Output of a DFT surrogate for real and hypothetical materials

Task: estimate the ML-r²SCAN result for Mg4NaRb3O6(100) in I-4m2, No. 119.
Answer: ionization potential (IP) 3.05 eV

Task: estimate the ML-r2SCAN+rVV10 result for SrZnC2O6(10-14) in R-3, No. 148.
Answer: ionization potential (IP) 6.19 eV

Q: What does ML-r2SCAN+U give for CoMn2As2O8(100) in P21/c, No. 14?
A: The ionization potential (IP) is 6.52 eV.

Q: What does ML-r2SCAN+rVV10 give for RbMoO2F5(100) in C2, No. 5?
A: The ionization potential (IP) is 7.68 eV.